1. Ni₆₁Ta₂₆W₁₃ glass: ML-r2SCAN (remark: a learned potential made the glass; the modulus is about 15% above a fully relaxed glass's) Young's modulus 159 GPa